Estimates from a network trained on simulations for real and hypothetical materials

The (110) surface of ordered Hf0.75Ti0.25Ru (space group Im-3m, #229) was studied in ML-RPBE, where its RPBE adsorption energy of COOH equals -1.73 eV.
Within ML-r2SCAN, Li2HgHfS4 (space group Cc, #9) (calculated at 300 K) is found to have a phonon thermal conductivity of the isotopically pure crystal of 1.23 W/(m K).
CuNiPdF6 (space group P-31c, #163) was studied in ML-r2SCAN, where its hole effective mass equals 4.6 m_e.
amorphous Si85Nb9B6 oxide was studied in ML-r2SCAN+rVV10 (remark: a learned potential made the glass), where its formation energy relative to the pure elements equals -2.94 eV/atom.
The (110) surface of Ca3MgSi2O8 (space group P2_1/c, #14) was studied in ML-r2SCAN, where its E_surf equals 1.19 J/m^2.
K2TiBr6 (space group R-3, #148) was studied in ML-HSE06+D3, where its estimated electronic band gap equals 2.66 eV.
Within ML-r2SCAN+rVV10 with HSE06 band edges, GdAlO3(100) deposited on Si(100) (remark: 4f levels left out) is found to have a valence-band edge of GdAlO3 above that of Si of -4.17 eV.
Within ML-r2SCAN, Ir3Be on a-HfSiO4 (remark: a learned potential made the glass) is found to have an ideal work of separation with unrelaxed surfaces of 1.52 J/m^2.
Within ML-r2SCAN+rVV10, the (10-1) surface of Ta7V14Sn12S24 (space group P-1, #2) is found to have a vacuum work function of 4.52 eV.
The (10-10) surface of Bi2Te2S (space group P6_3mc, #186) (from the bulk band edges) was studied in ML-HSE06, where its ionization potential equals 5.29 eV.
Within ML-r2SCAN+rVV10, the (101) surface of Cu2CdGeTe2S2 (space group C2, #5) is found to have an E_surf of 0.54 J/m^2.
Within ML-r2SCAN+rVV10, CaAlGeH (space group P3m1, #156) is found to have an incompressibility of 58 GPa.